WS₂ monolayer channel with a Ga₀.₉Tb₀.₁O₁.₅ dielectric | ML-r2SCAN with hybrid band edges (remark: a learned potential made the glass; this method failed a lab check; 4f levels left out) | conduction band offset (CBO, Ga₀.₉Tb₀.₁O₁.₅ relative to WS₂) 0.1 eV
LaFe₄Zn₈ (space group I4/mmm, #139), neutral La vacancy defect, La-rich limit | ML-DFT-r2SCAN | formation enthalpy 3.0 eV